Machine-learning estimates, not calculations

Formula; Functional; Remark; Ideal work of separation [J m-2]
Fe2B(211) on a β-Co(110) substrate; ML-predicted r2SCAN+rVV10; -; 4.47
RuAl(111) on a SnSe2(0001) substrate; ML-predicted r2SCAN+rVV10; this method failed a lab check: work of separation; 2.78
Pm-3m LaPb3(100) on P63/mmc Sr(10-10); ML-predicted r2SCAN+rVV10; -; 1.43
TaSi2(0001) (C40 type)/Ru(0001) interface; ML-predicted r2SCAN+rVV10; this method has passed no lab check, and failed one on pairs that react; 4.97
BaMoO3(100) on an AgCuS(010) substrate; ML-predicted r2SCAN+rVV10; this method failed a lab check: work of separation; 0.99
CaWO4(112) (scheelite type)/TiAl(101) interface; ML-predicted r2SCAN+rVV10; this method failed a lab check: a work of adhesion's change between two substrates; 1.46
NdPt2(110) on a NaInS2(10-14) substrate; ML-predicted r2SCAN+rVV10; this method failed a lab check: work of separation; 1.47
LuMg(110) on an YPd3(110) substrate; ML-predicted r2SCAN+rVV10; -; 4.03
Pnma Pt3Ge2(001) on Fm-3m BaO(100); ML-predicted r2SCAN+rVV10; this method failed a lab check: work of separation; 1.14
Zr5Si3(0001) on an ErAs(100) substrate; ML-predicted r2SCAN+rVV10; -; 2.02
LaScO3(100) (orthorhombic perovskite type)/Ag(111) interface; ML-predicted r2SCAN+rVV10; this method failed a lab check: a work of adhesion's change between two substrates; 0.84
Pm-3m NbRh3(111) on Fd-3m C(111); ML-predicted r2SCAN+rVV10; this method failed a lab check: work of separation; 5.21